Estimates, from a fitted model

For each compound: ML-estimated shear modulus G [GPa]; ML-estimated coefficient of thermal conductivity [W/(m K)]; ML-estimated Debye temperature [kelvins]; ML-estimated enthalpy of formation from the elements [eV/at.]; ML-estimated atomic volume [Å³]
Ce$_{3}$Fe$_{5}$O$_{12}$: 60 4.33 452 -2.57 12.54
MoFe: 97 17.5 427 0.02 13.24
Cr$_{0.3}$Te$_{2}$Pt$_{0.7}$: 28.0 4.76 196 -0.32 24.8
ZrRh$_{3}$C: 91 5.4 379 -0.59 13.47
Zr$_{19}$MnCu$_{3}$Ni$_{2}$Bi$_{8}$: 53 4.40 260 -0.49 21.4
ScW$_{2}$: 80 31.5 318 -0.03 18.11
Ce$_{3}$Ge$_{6}$Li$_{4}$Sr$_{4}$: 30.1 1.48 256 -0.67 25.5
SiBMo: 177 30.0 724 -0.45 11.29
YbB$_{2}$C$_{2}$: 97 34.7 544 -0.51 10.11
Zr$_{2}$Tl$_{3}$Ru: 45.7 8.6 209 -0.32 21.0
LiZnCl$_{3}$: 10.1 1.20 224 -1.69 21.8
Dy$_{2}$BaAl$_{2}$O$_{7}$: 96 2.95 515 -3.66 12.15
CO$_{4}$: 6.2 3.13 239 -0.27 13.61
K$_{3}$PdF$_{5}$: 15.7 1.73 285 -2.55 17.16
Nd$_{2}$Al$_{2}$CuO$_{7}$: 85 3.19 525 -3.20 11.35
Hf$_{0.98}$Zr$_{0.02}$O$_{0.91}$: 118 6.4 407 -2.80 12.58